Machine-learning estimates, not calculations

Task: estimate the ML-predicted r2SCAN+rVV10 result for Ag(001) on RuSi(110) (caesium chloride structure) (remark: this method has passed no lab check, and failed one on pairs that react).
Answer: interface separation energy 2.33 J m-2

Q: What does ML-predicted r2SCAN+rVV10 give for Pm-3m CoGa(110) on a P4/mmm FeNi(100) substrate?
A: The work of separation per unit area is 3.73 J m-2.

Q: What does ML-predicted r2SCAN+rVV10 give for P42/mnm RuO2(110) on an Im-3m W(100) substrate?
A: The work of separation per unit area is 5.31 J m-2.

Q: What does ML-predicted r2SCAN+rVV10 give for Fm-3m InTe(100) on a P-6m2 WC(10-10) substrate?
A: The work of separation per unit area is 1.14 J m-2.

Q: What does ML-predicted r2SCAN+rVV10 give for Be(0001) on Si3N4(0001) (α-silicon nitride structure) (remark: this method failed its lab check)?
A: The interface separation energy is 2.07 J m-2.

Q: What does ML-predicted r2SCAN+rVV10 give for Al(111) on ZrO2(101) (tetragonal zirconia structure) (remark: this method failed a lab check: a work of adhesion's change between two substrates)?
A: The interface separation energy is 1.02 J m-2.

Q: What does ML-predicted r2SCAN+rVV10 give for Fd-3m C(111) on an I4/mmm Ba3In2O6(001) substrate?
A: The work of separation per unit area is 0.84 J m-2.

Task: estimate the ML-predicted r2SCAN+rVV10 result for Im-3m Cr(110) on C2221 Y3TaO7(110) (remark: this method failed a lab check: work of separation).
Answer: work of separation per unit area 2.04 J m-2

Q: What does ML-predicted r2SCAN+rVV10 give for Imm2 SrSi6N8(110) on a C2/m As2Te3(001) substrate?
A: The work of separation per unit area is 1.33 J m-2.

Q: What does ML-predicted r2SCAN+rVV10 give for I4/mmm La2BiO2(101) on Cmcm FeAl6(001)?
A: The work of separation per unit area is 1.55 J m-2.

Task: estimate the ML-predicted r2SCAN+rVV10 result for P4/mmm K2PdCl4(111) on a Pnnm CaBr2(110) substrate.
Answer: work of separation per unit area 0.3 J m-2

Q: What does ML-predicted r2SCAN+rVV10 give for Pnma La2TiO5(001) on a Cmc21 HfGeTe4(010) substrate?
A: The work of separation per unit area is 0.63 J m-2.

Task: estimate the ML-predicted r2SCAN+rVV10 result for Pnnm PtGe2(010) on a Fm-3m RbI(100) substrate (remark: this method failed a lab check: work of separation).
Answer: work of separation per unit area 0.3 J m-2

Q: What does ML-predicted r2SCAN+rVV10 give for Al(001) on BeAl2O4(100) (olivine structure) (remark: this method failed a lab check: a work of adhesion's change between two substrates)?
A: The interface separation energy is 1.65 J m-2.

Task: estimate the ML-predicted r2SCAN+rVV10 result for P4/mmm TaRu(111) on a Fm-3m ZrN(100) substrate.
Answer: work of separation per unit area 3.05 J m-2

Task: estimate the ML-predicted r2SCAN+rVV10 result for Pnma HfSi(001) on a Fm-3m Al(111) substrate.
Answer: work of separation per unit area 2.17 J m-2

Task: estimate the ML-predicted r2SCAN+rVV10 result for R-3m PdCoO2(01-12) on a R-3m YOF(0001) substrate (remark: this method failed a lab check: work of separation).
Answer: work of separation per unit area 0.6 J m-2

Q: What does ML-predicted r2SCAN+rVV10 give for P4/mmm NbRu(101) on Immm Ti3B4(001)?
A: The work of separation per unit area is 3.96 J m-2.

Task: estimate the ML-predicted r2SCAN+rVV10 result for R-3m Bi3Se4(0001) on a P-421c Pd4Se(001) substrate.
Answer: work of separation per unit area 1.99 J m-2

Task: estimate the ML-predicted r2SCAN+rVV10 result for Pm-3m YPt3(100) on I41md NbAs(103).
Answer: work of separation per unit area 3.13 J m-2

Q: What does ML-predicted r2SCAN+rVV10 give for P63/mmc Cd(0001) on a P21/m ZrTe3(001) substrate?
A: The work of separation per unit area is 0.57 J m-2.

Task: estimate the ML-predicted r2SCAN+rVV10 result for Cmcm NbB(010) on a P42/mnm IrO2(100) substrate.
Answer: work of separation per unit area 5.46 J m-2

Task: estimate the ML-predicted r2SCAN+rVV10 result for P-31m Ta2N(11-2-1) on a R-3m Pt2Te3(0001) substrate.
Answer: work of separation per unit area 1.65 J m-2

Q: What does ML-predicted r2SCAN+rVV10 give for R-3 MnTiO3(0001) on a P63mc CuI(0001)B substrate?
A: The work of separation per unit area is 0.47 J m-2.